Machine-learning estimates, not calculations

rock-salt gadolinium antimonide (100)/monoclinic titanium monoxide (20-1); ML-estimated r2SCAN+rVV10; work of separation: 1.7 J/m²
hexagonal tantalum diboride (10-12)/hexagonal LaCu2 (0001); ML-estimated r2SCAN+rVV10; work of separation: 3.5 J/m²
Pm-3m PrCd(111) on Cmcm ScSi(001); ML-estimated r2SCAN+rVV10; work of separation: 1.9 J/m²
tetragonal zirconium dihydride (101)/tetragonal tin dioxide (101); ML-estimated r2SCAN+rVV10 (remark: this method failed a lab check: work of separation); work of separation: 3.3 J/m²
fcc gold (111)/trigonal dititanium oxide (0001); ML-estimated r2SCAN+rVV10; work of separation: 4.6 J/m²
hexagonal cobalt (0001)/orthorhombic barium metaniobate (001); ML-estimated r2SCAN+rVV10 (remark: this method failed a lab check: work of separation); work of separation: 1.5 J/m²
cubic BaMoO3 (100)/cubic strontium titanate (100); ML-estimated r2SCAN+rVV10 (remark: this method failed a lab check: work of separation); work of separation: 2.9 J/m²
hexagonal SrCuAs (10-10)/tetragonal KGa3 (112); ML-estimated r2SCAN+rVV10; work of separation: 1.2 J/m²
cubic tantalum carbide (100)/orthorhombic chromium monoboride (010); ML-estimated r2SCAN+rVV10; work of separation: 3.8 J/m²
tetragonal FeNi (100)/orthorhombic Sr2Sn (100); ML-estimated r2SCAN+rVV10 (remark: this method failed a lab check: work of separation); work of separation: 1.9 J/m²
fcc cobalt (100)/monoclinic Hf2Te (100); ML-estimated r2SCAN+rVV10; work of separation: 3 J/m²
hexagonal titanium monoselenide (10-10)/cubic V3Sn (110); ML-estimated r2SCAN+rVV10; work of separation: 3.5 J/m²